Rough figures, taken from calculations and perturbed at random

| formula | symmetry | system | theory | remark | acceptor ionization energy (0/−) [eV] |
|---|---|---|---|---|---|
| monoclinic HfO2 | P21/c | Ba on Hf's site next to In on Hf's site | approximate HSE06 | the host may rearrange around Ba_Hf–In_Hf(0); the host may rearrange around Ba_Hf–In_Hf(-1) | 0.52 |